LaZrAg₄AsS₇ in P1̄, No. 2 | ML-r2SCAN+rVV10 | Pugh's ductility index (B/G): 2.93
SrAl4Sb2O12 in I4/m | ML-r²SCAN | Pugh's ductility index (B/G): 2.89
V₄GeC₂S in P6̄m2, No. 187 | ML-r²SCAN | Pugh's ductility index (B/G): 1.74
YSrPt₂ in P6̄m2, No. 187 | ML-r²SCAN | Pugh's ductility index (B/G): 2.65
AgMnAl2S4 in Fmm2 | ML-r2SCAN+rVV10 | Pugh's ductility index (B/G): 2.96
Ti6PtIn2 in P-62m | ML-r²SCAN | Pugh's ductility index (B/G): 2.23
Ba₃PdSb₂O₆ in P3̄m1, No. 164 | ML-r2SCAN+U | Pugh's ductility index (B/G): 2.03
Ba₂AlPt₄Ga₃ in P4̄m2, No. 115 | ML-r²SCAN | Pugh's ductility index (B/G): 5.41
CaPdP in P6₃/mmc, No. 194 | ML-r²SCAN | Pugh's ductility index (B/G): 2.35
Y₃Mg₃PtCuGa in P6̄, No. 174 | ML-r²SCAN | Pugh's ductility index (B/G): 2.31
Hf6CuAl2 in P-62m | ML-r²SCAN | Pugh's ductility index (B/G): 1.72
Pt2PbSn in P-3m1 | ML-r²SCAN | Pugh's ductility index (B/G): 3.37
CuInZrSe₂S in P3̄m1, No. 164 | ML-r2SCAN+rVV10 | Pugh's ductility index (B/G): 1.71
YSi4Sn6 in I-42m | ML-r²SCAN | Pugh's ductility index (B/G): 3.09
Bi2S6O21 in P-1 | ML-r²SCAN | Pugh's ductility index (B/G): 1.75
LiLaGe in P-62m | ML-r²SCAN | Pugh's ductility index (B/G): 1.41